Surrogate-model predictions

TiB₂ (10-11)/SrAgP (10-10) junction; surrogate r2SCAN+rVV10 (remark: this method failed a lab check: work of separation); work of separation 1.05 J/m²
Nd (0001)/LaSb (100) junction; surrogate r2SCAN+rVV10; work of separation 1.51 J/m²
Bi₄Ge₃O₁₂ (100)/CaTe (100) junction; surrogate r2SCAN+rVV10; work of separation 0.81 J/m²
Cu₆Sn₅ (110)/Bi (01-15) junction; surrogate r2SCAN+rVV10; work of separation 0.94 J/m²
Te₃SeO₈ (001)/ZnF₂ (100) junction; surrogate r2SCAN+rVV10; work of separation 0.32 J/m²
Zr₂Se (110)/InP (110) junction; surrogate r2SCAN+rVV10 (remark: this method failed a lab check: work of separation); work of separation 2.31 J/m²
NbB (010)/monoclinic Al₂O₃ (100) junction; surrogate r2SCAN+rVV10 (remark: this method failed a lab check: work of separation); work of separation 1.09 J/m²
Pnma CuSbS2(001) on Cmc21 ZrGeTe4(010); surrogate r2SCAN+rVV10; work of separation 0.24 J/m²
ScSi (010)/Th₂N₂Te (103) junction; surrogate r2SCAN+rVV10 (remark: this method failed a lab check: work of separation); work of separation 1.3 J/m²
BaAg₅ (11-21)/Cs₂SnCl₆ (100) junction; surrogate r2SCAN+rVV10 (remark: this method failed a lab check: work of separation); work of separation 0.61 J/m²
Co₂FeSi (111)/LiF (100) junction; surrogate r2SCAN+rVV10 (remark: this method failed a lab check: work of separation); work of separation 0.52 J/m²
Th (111)/Nb₂C (201) junction; surrogate r2SCAN+rVV10; work of separation 3.51 J/m²
Nb₃Au (110)/HgCdTe₂ (112) [zincblende (110)] junction; surrogate r2SCAN+rVV10 (remark: this method failed a lab check: work of separation); work of separation 2.34 J/m²
CsF (100)/BaO₂ (110) junction; surrogate r2SCAN+rVV10; work of separation 0.59 J/m²
P63/mmc La(0001) on Cmcm Fe3Al2Si4(010); surrogate r2SCAN+rVV10; work of separation 2.94 J/m²
Pm-3m RuAl(110) on Pnma SrNbO3(010); surrogate r2SCAN+rVV10; work of separation 3.14 J/m²